Estimates, from a fitted model

For each compound: ML-estimated enthalpy of formation [eV/at.]; ML-estimated thermal conductivity κ [W/(m K)]
Pr$_3$Si = -0.48 7.0
ZrFe = -0.19 46
ZnGe$_9$C$_4$N$_{18}$ = -0.04 6.7
Y2Se3 = -2.14 2.6
Ag$_3$MoNO$_3$ = -0.73 0.8
K$_2$Rb$_2$Fe$_2$PtF$_{14}$ = -2.58 1.3
K$_4$Zr$_3$Ge$_{25}$ = -0.24 9
LiPrF$_4$ (P$\bar{6}$) = -4.04 3.7
K2P3 = -0.52 1.9
Cs$_4$Hg$_3$Br$_2$Cl$_8$ = -1.50 0.37
Ca$_{0.5}$Sr$_{0.5}$AlSiO$_4$F = -3.54 3.2
ZnBr = -0.95 3.2
Ba$_2$O$_6$ = -1.63 1.6
LuOF = -4.18 5.7
TaTl$_3$Os$_2$Se$_8$ = -0.43 0.66
CaH4I2O2 = -1.34 1.3
GaZnO$_3$ (Pnma) = -1.92 7.5
Sr$_3$N$_2$ = -0.70 2.4
LuBr$_3$ = -2.12 1.5
Li3GaH6 = -0.22 3.0
PBi$_2$ = 0.02 7.2
KVO4 = -1.90 1.7
RhBr$_3$ = -0.59 2.0
ScTeCl = -1.82 3.1
Mo$_{1.9}$Pt$_{2.1}$ = -0.31 33
Ta6H6 = -0.18 47
PH$_4$Al(MoO$_4$)$_2$ = -1.90 3.7
C8O15 = -1.39 6.6
Eu$_2$Bi = -0.98 1.3
antifluorite Be$_2$Si = -0.08 42
K5Tc3O13 = -1.84 1.6
MnF$_4$ = -2.33 2.7